CaY$_8$Al$_3$H$_{12}$ (space group C2/m), (20-1) surface by ML-r2SCAN => work function 3.3 eV